Rough figures, taken from calculations and perturbed at random.

For magnesium incorporated on the silicon sublattice paired with oxygen incorporated on the nitrogen sublattice in beta-Si3N4 (No. 176), the association energy for p-type limit, E_F = E_v (isolated defects minus complex) expected from approximate HSE06 is about 0.84 eV.
The three-dimensional migration energy that approximate HSE06 assigns to diffusion of interstitial beryllium in cubic CdTe (No. 216, zinc-blende, +2 charge state) is about 0.54 eV.
With approximate PBE0, the (0/2-) charge transition level above the VBM for N on O's site next to N on O's site in α-quartz GeO2 (P3121) is 4.52 eV.
Approximate r²SCAN puts the (8+/6+) charge transition level above the VBM for nitrogen incorporated on the oxygen sublattice paired with a hydrogen interstitial defect in anatase (TiO2) (remark: the host may rearrange around N_O–H_i(+8); N_O–H_i(+8) may not be converged; N_O–H_i(+6) may not be converged) at about 0.54 eV.
The approximate r²SCAN (VASP, relaxed, spin orbit: False) value of the ΔSBH for electrons for an amorphous Ti0.50Si0.50 contact on Si (sample 16) with In in place of the Si atom at site 1 in the film (adjacent to 4 Ti and 2 Si) is 0.3 eV.
Result for an interstitial hydrogen impurity at the film-substrate interface of Si0.5Ge0.5 on Si(001) (1.69×10¹⁴/cm²) (remark: the alloy is an ordered stand-in), approximate r²SCAN level, transfer energy from bulk Si to bulk Si0.5Ge0.5: 0.11 eV.
According to approximate r²SCAN, the three-dimensional migration energy for the indium–vacancy pair moving on the zinc sublattice in cubic ZnS (No. 216, zinc-blende, -1 charge state) equals 1.89 eV.
